At the ML-r2SCAN+rVV10 level, a (001)-oriented N14H24 surface (space group C2/m, monoclinic) shows a valence band maximum below the vacuum level of 4.00 eV.